ML-DFT (r2SCAN) gives lanthanum orthotantalate (space group C2/c) an average LTC at 300 K excluding isotope scattering, from r2SCAN Boltzmann transport calculations of 3.5 W/m·K. ML-r2SCAN with HSE06 band edges predicts that the point defect Cr_Cd in CdNa2S4Sn (space group Pc) (remark: further charges may be stable) has a (0/−) level relative to the valence band maximum of 2.95 eV. ML-DFT (r2SCAN) predicts that BiCHf6 (space group R-3) has a G of 59 GPa. an ML model of the study of adsorption in HSE06 (starting from r2SCAN+rVV10's structures) predicts that Bi8Ga3Sn3Tb(1 0 0) surface (space group P-4m2) has a CO adsorption energy (HSE06) of -0.38 eV. ML-r2SCAN+rVV10 predicts that Sb2SeO2 (space group C2/m) (remark: without LO-TO splitting) has an ω_max(Γ) of 618 cm-1. ML-DFT (r2SCAN) gives Cu6S6SeSn2Te (space group Pm) an enthalpy of formation of -0.34 eV/atom. ML-DFT (r2SCAN) predicts that Au3Ca4Rh(01-18) surface (space group R-3m) has a vacuum work function of 2.89 eV. ML-r2SCAN with HSE06 band edges gives Pr on Na's site in RbNa2BO3 (space group Pmmn) (in the growth that favours it most) (remark: further charges may be stable) a formation energy (E_F = E_g/2) of 1.22 eV.